{"formula": "Y11Nb3O24", "sg": "P1", "xc": "ML-r2SCAN shifted to the HSE06 gap", "birefringence at long wavelengths": 0.048}
{"formula": "EuBr2", "sg": "Pnma", "xc": "ML-r2SCAN+rVV10 shifted to the HSE06 gap", "birefringence at long wavelengths": 0.0233}
{"formula": "BaSc2S4", "sg": "Cmcm", "xc": "ML-r2SCAN shifted to the HSE06 gap", "birefringence at long wavelengths": 0.053}
{"formula": "Y3Mn3Zn2Ni3W6O32", "sg": "P-1", "xc": "ML-r2SCAN+U shifted to the HSE06 gap", "birefringence at long wavelengths": 0.105}
{"formula": "Li6Mn3Cr2P4O18", "sg": "P-1", "xc": "ML-r2SCAN+U shifted to the HSE06 gap", "birefringence at long wavelengths": 0.0249}
{"formula": "NaVO2F2", "sg": "P21/c", "xc": "ML-r2SCAN shifted to the HSE06 gap", "birefringence at long wavelengths": 0.27}
{"formula": "SrCdCo2P2O8F2", "sg": "P-1", "xc": "ML-r2SCAN+U shifted to the HSE06 gap", "birefringence at long wavelengths": 0.0229}
{"formula": "La2PtO2", "sg": "I4/mmm", "xc": "ML-r2SCAN shifted to the HSE06 gap", "birefringence at long wavelengths": 1.24}